These calculated values have been blurred a little, so none is exact

polar orthorhombic HfO2 (Pca21), lanthanum at a hafnium site next to a Ta_Hf substitution by approximate HSE06 (remark: some electrons of La_Hf–Ta_Hf(-5) may be the host's own; La_Hf–Ta_Hf(-5) may not be converged; some electrons of La_Hf–Ta_Hf(-6) may be the host's own; La_Hf–Ta_Hf(-6) may not be converged) => position of the -5/-6 level above the VBM 5.63 eV